Approximate values from a learned model for known or invented materials (not first-principles results):

Q: What does ML-r2SCAN give for a neutral C vacancy in Zr3TaC2 (P21/m) (C-rich)?
A: The formation energy is 2.66 eV.

Q: What does ML-r²SCAN+U give for a neutral Hf vacancy in NaAuHfO3 (P21/m) (Hf-rich)?
A: The formation energy is 12.43 eV.

Task: estimate the ML-r2SCAN result for a neutral C vacancy in Zr4VCrC5 (C2/m) (C-rich).
Answer: formation energy 1.13 eV

Q: What does ML-r2SCAN give for a neutral C vacancy in HfTa3C4 (Pm-3m) (C-rich)?
A: The formation energy is 0.50 eV.

Task: estimate the ML-r2SCAN result for a neutral Te vacancy in Sc2GeO4Te (Pbcm) (Te-rich).
Answer: formation energy 1.21 eV

Q: What does ML-r²SCAN+rVV10 give for a neutral Se vacancy in PdSe2 (C2/m) (Se-rich)?
A: The formation energy is 1.32 eV.

Q: What does ML-r2SCAN give for a neutral O vacancy in Ba3Al6O11F2 (P21) (O-rich)?
A: The formation energy is 6.42 eV.

Task: estimate the ML-r2SCAN result for a neutral N vacancy in Ba3MgTi5CN5 (R-3m) (N-rich).
Answer: formation energy 4.11 eV

Task: estimate the ML-r²SCAN+rVV10 result for a neutral Se vacancy in SnGeSe3 (P-31m) (Se-rich).
Answer: formation energy 1.28 eV

Q: What does ML-r2SCAN give for a neutral Ir vacancy in Sc2ZrIr3 (P-3m1) (Ir-rich)?
A: The formation energy is 1.05 eV.

Q: What does ML-r2SCAN give for a neutral Sr vacancy in Sr3CuO6 (P2/m) (Sr-rich)?
A: The formation energy is 8.01 eV.

Task: estimate the ML-r2SCAN result for a neutral O vacancy in BaMg3O4 (Pmmn) (O-rich).
Answer: formation energy 6.58 eV

Task: estimate the ML-r2SCAN result for a neutral Bi vacancy in orthorhombic BiTaO4 (Bi-rich).
Answer: formation energy 6.86 eV

Task: estimate the ML-r²SCAN+rVV10 result for a neutral H vacancy in EuH22C16S2NO11 (P21/c) (H-rich).
Answer: formation energy 1.17 eV

Q: What does ML-r²SCAN+rVV10 give for a neutral Te vacancy in Bi3SbTe6 (P21/m) (Te-rich)?
A: The formation energy is 1.31 eV.

Task: estimate the ML-r2SCAN result for a neutral Pd vacancy in SrPdF4 (I4/mcm) (Pd-rich).
Answer: formation energy 2.65 eV

Q: What does ML-r2SCAN give for a neutral Ge vacancy in Rh2Ge3S3 (R-3) (Ge-rich)?
A: The formation energy is 2.78 eV.

Task: estimate the ML-r²SCAN+rVV10 result for a neutral S vacancy in K2Li2HfS4 (C2/m) (S-rich).
Answer: formation energy 4.28 eV

Task: estimate the ML-r²SCAN+rVV10 result for a neutral Eu vacancy in NaEuY8S8 (Pmmn) (Eu-rich).
Answer: formation energy 1.69 eV

Task: estimate the ML-r2SCAN result for a neutral Rh vacancy in Ni3As2Pd2Rh3 (C2) (Rh-rich).
Answer: formation energy 0.61 eV

Q: What does ML-r2SCAN give for a neutral O vacancy in Er2O2Te (C2/c) (O-rich)?
A: The formation energy is 6.77 eV.

Q: What does ML-r2SCAN give for a neutral N vacancy in Li13CuZr7N14 (P3) (N-rich)?
A: The formation energy is 3.74 eV.

Q: What does ML-r2SCAN give for a neutral Ge vacancy in K6Zn3Ge8C4O30 (I-4) (Ge-rich)?
A: The formation energy is 8.05 eV.

Q: What does ML-r2SCAN give for a neutral Zn vacancy in Hf9ScZnFe6 (I4/mmm) (Zn-rich)?
A: The formation energy is 1.80 eV.